# Output of a DFT surrogate for materials that may not exist (not calculations)

formula  space group  method  result
Li(H2SO3)(HSO3)  Pc, monoclinic  ML-DFT-r2SCAN  high-frequency dielectric constant 2.45
ZnMgSi2N4  I-4, tetragonal  ML-DFT-r2SCAN  high-frequency dielectric constant ε_∞ (r2SCAN) 4.50
Ga3ScSb4  P-43m, cubic  ML-DFT-r2SCAN  high-frequency dielectric constant ε_∞ (r2SCAN) 14.4
GaSnO3  P-31m, trigonal  ML-DFT-r2SCAN  high-frequency dielectric constant ε_∞ (r2SCAN) 3.98